compound & space group & functional & estimated bandgap [eV] \\
\hline
PuMoS$_{4}$ & No. 15 & ML-DFT (r2SCAN) & 0.00 \\